Learned estimates of DFT results for materials that may not exist

We ran an ML model of the study of a defect (r2SCAN, against HSE06's band edges) on a H(i) center in Ge3TiO5 (space group P21) (remark: further charges may be stable) and found that its defect formation energy at mid-gap under the most favorable growth conditions is 1.02 eV.